1. InAs/In0.375Al0.625As0.375Sb0.625 interface, pseudomorphic on GaSb(001): ML-HSE06 with spin–orbit coupling (remark: this method failed a lab check) hole barrier from InAs into In0.375Al0.625As0.375Sb0.625 -0.19 eV
2. Cd0.375Hg0.625Se/Al0.5625In0.4375As interface, pseudomorphic on MgSe0.3125Te0.6875(001): ML-HSE06 with spin–orbit coupling (remark: this method failed a lab check) hole barrier from Hg0.625Cd0.375Se into In0.4375Al0.5625As -0.22 eV
3. In0.125Al0.5625Ga0.3125N/GaN interface, pseudomorphic on AlN(0001): ML-HSE06 with spin–orbit coupling (remark: this method failed a lab check) hole barrier from In0.125Al0.5625Ga0.3125N into GaN -0.24 eV
4. Ge/Si0.625Ge0.3125Sn0.0625 interface, pseudomorphic on GaAs(001): ML-HSE06 with spin–orbit coupling (remark: this method failed a lab check) hole barrier from Ge into Si0.625Ge0.3125Sn0.0625 0.38 eV
5. In0.125Ga0.875As0.625Sb0.375/In0.3125Al0.6875As0.875Sb0.125 interface, pseudomorphic on In0.5Al0.5As(110): ML-HSE06 with spin–orbit coupling (remark: this method failed a lab check) hole barrier from In0.125Ga0.875As0.625Sb0.375 into In0.3125Al0.6875As0.875Sb0.125 0.52 eV
6. GaSb0.4375As0.5625/ZnSe0.75S0.25 interface, pseudomorphic on GaAs(001): ML-HSE06 with spin–orbit coupling (remark: this method failed a lab check) hole barrier from GaAs0.5625Sb0.4375 into ZnS0.25Se0.75 1.60 eV
7. Ge/Al0.5In0.5P interface, pseudomorphic on Si0.75Ge0.25(001): ML-HSE06 with spin–orbit coupling (remark: this method failed a lab check) hole barrier from Ge into In0.5Al0.5P 1.33 eV
8. Al0.75Ga0.25As0.1875P0.8125/AlP interface, pseudomorphic on GaAs(001): ML-HSE06 with spin–orbit coupling (remark: this method failed a lab check) hole barrier from Al0.75Ga0.25As0.1875P0.8125 into AlP 0.23 eV
9. Ga0.6875In0.3125As/InP interface, pseudomorphic on InP(110): ML-HSE06 with spin–orbit coupling (remark: this method failed a lab check) hole barrier from In0.3125Ga0.6875As into InP 0.51 eV
10. InP/Cd0.5Zn0.5Se interface, pseudomorphic on InP(001): ML-HSE06 with spin–orbit coupling (remark: this method failed a lab check) hole barrier from InP into Zn0.5Cd0.5Se 0.37 eV
11. In0.25Ga0.75As0.125Sb0.875/Al0.6875Ga0.3125As0.4375Sb0.5625 interface, pseudomorphic on GaSb(001): ML-HSE06 with spin–orbit coupling (remark: this method failed a lab check) hole barrier from In0.25Ga0.75As0.125Sb0.875 into Al0.6875Ga0.3125As0.4375Sb0.5625 0.42 eV
12. CdTe0.25S0.75/In0.5Ga0.5As0.0625P0.9375 interface, pseudomorphic on MgSe(110): ML-HSE06 with spin–orbit coupling (remark: this method failed a lab check) hole barrier from CdS0.75Te0.25 into In0.5Ga0.5As0.0625P0.9375 -0.39 eV
13. In0.125Ga0.875As0.8125P0.1875/Ga0.3125Al0.6875As interface, pseudomorphic on GaAs(001): ML-HSE06 with spin–orbit coupling (remark: this method failed a lab check) hole barrier from In0.125Ga0.875As0.8125P0.1875 into Al0.6875Ga0.3125As 0.35 eV
14. Sn0.125Ge0.875/Si0.09375Ge0.78125Sn0.125 interface, pseudomorphic on In0.45Ga0.55As(110): ML-HSE06 with spin–orbit coupling (remark: this method failed a lab check) hole barrier from Ge0.875Sn0.125 into Si0.09375Ge0.78125Sn0.125 0.04 eV
15. Ga0.75In0.25P/AlP interface, pseudomorphic on GaAs(001): ML-HSE06 with spin–orbit coupling (remark: this method failed a lab check) hole barrier from In0.25Ga0.75P into AlP 0.51 eV
16. In0.1875Al0.125Ga0.6875As0.125P0.875/Ga0.25Al0.75As interface, pseudomorphic on Si0.75Ge0.25(001): ML-HSE06 with spin–orbit coupling (remark: this method failed a lab check) hole barrier from In0.1875Al0.125Ga0.6875As0.125P0.875 into Al0.75Ga0.25As -0.12 eV
17. ZnO/In0.0625Al0.9375N on GaN(0001): ML-HSE06 with spin–orbit coupling (remark: this method failed a lab check) hole barrier from ZnO into In0.0625Al0.9375N 0.62 eV
18. AlSb0.1875As0.8125/AlAs interface, pseudomorphic on GaAs(001): ML-HSE06 with spin–orbit coupling (remark: this method failed a lab check) hole barrier from AlAs0.8125Sb0.1875 into AlAs 0.41 eV
19. AlAs0.6875Sb0.3125/In0.125Al0.75Ga0.125As0.6875Sb0.3125 on Al0.1875Ga0.8125P(001): ML-HSE06 with spin–orbit coupling (remark: this method failed a lab check) hole barrier from AlAs0.6875Sb0.3125 into In0.125Al0.75Ga0.125As0.6875Sb0.3125 -0.14 eV
20. MgTe0.0625Se0.9375/ZnTe0.6875Se0.3125 interface, pseudomorphic on GaAs(110): ML-HSE06 with spin–orbit coupling (remark: this method failed a lab check) hole barrier from MgSe0.9375Te0.0625 into ZnSe0.3125Te0.6875 -1.37 eV
21. Ga0.6875In0.3125As/In0.25Al0.5625Ga0.1875P interface, pseudomorphic on In0.125Al0.875As(001): ML-HSE06 with spin–orbit coupling (remark: this method failed a lab check) hole barrier from In0.3125Ga0.6875As into In0.25Al0.5625Ga0.1875P 0.71 eV
22. GaAs/GaSb0.1875As0.8125 interface, pseudomorphic on InP(001): ML-HSE06 with spin–orbit coupling (remark: this method failed a lab check) hole barrier from GaAs into GaAs0.8125Sb0.1875 -0.11 eV
23. Ga0.1875In0.8125As/Cd0.6875Mg0.3125S0.125Se0.875 interface, pseudomorphic on Zn0.875Cd0.125Se(001): ML-HSE06 with spin–orbit coupling (remark: this method failed a lab check) hole barrier from In0.8125Ga0.1875As into Cd0.6875Mg0.3125S0.125Se0.875 1.20 eV
24. In0.1875Al0.125Ga0.6875As0.5P0.5/Zn0.75Mg0.25Se on GaAs(001): ML-HSE06 with spin–orbit coupling (remark: this method failed a lab check) hole barrier from In0.1875Al0.125Ga0.6875As0.5P0.5 into Zn0.75Mg0.25Se 0.85 eV
25. Al0.5In0.5P/Al0.125Ga0.875As0.875P0.125 interface, pseudomorphic on In0.3125Al0.6875P(110): ML-HSE06 with spin–orbit coupling (remark: this method failed a lab check) hole barrier from In0.5Al0.5P into Al0.125Ga0.875As0.875P0.125 -0.63 eV
26. GaSb0.875As0.125/In0.875Al0.125As0.375Sb0.625 interface, pseudomorphic on GaSb(001): ML-HSE06 with spin–orbit coupling (remark: this method failed a lab check) hole barrier from GaAs0.125Sb0.875 into In0.875Al0.125As0.375Sb0.625 0.04 eV
27. In0.0625Al0.1875Ga0.75N/Al0.625In0.375N interface, pseudomorphic on GaN(0001): ML-HSE06 with spin–orbit coupling (remark: this method failed a lab check) hole barrier from In0.0625Al0.1875Ga0.75N into In0.375Al0.625N -0.13 eV
28. In0.8125Ga0.1875As0.0625P0.9375/In0.3125Al0.25Ga0.4375As interface, pseudomorphic on GaAs(001): ML-HSE06 with spin–orbit coupling (remark: this method failed a lab check) hole barrier from In0.8125Ga0.1875As0.0625P0.9375 into In0.3125Al0.25Ga0.4375As -0.30 eV
29. In0.1875Al0.1875Ga0.625As/Zn0.625Hg0.375S interface, pseudomorphic on Si0.75Ge0.25(001): ML-HSE06 with spin–orbit coupling (remark: this method failed a lab check) hole barrier from In0.1875Al0.1875Ga0.625As into Hg0.375Zn0.625S 1.12 eV
30. InP/Ga0.6875Al0.3125As interface, pseudomorphic on GaAs(001): ML-HSE06 with spin–orbit coupling (remark: this method failed a lab check) hole barrier from InP into Al0.3125Ga0.6875As -0.12 eV
31. GaAs/In0.375Al0.625As0.9375P0.0625 interface, pseudomorphic on InP(001): ML-HSE06 with spin–orbit coupling (remark: this method failed a lab check) hole barrier from GaAs into In0.375Al0.625As0.9375P0.0625 0.48 eV
32. Ga0.4375In0.5625P/In0.5Ga0.5As0.125P0.875 interface, pseudomorphic on Si0.25Ge0.75(001): ML-HSE06 with spin–orbit coupling (remark: this method failed a lab check) hole barrier from In0.5625Ga0.4375P into In0.5Ga0.5As0.125P0.875 -0.07 eV